Properties predicted by machine learning.

With ML-DFT-r2SCAN, we obtain for YSi/AlAs(001) an interface energy of -0.19 J m-2.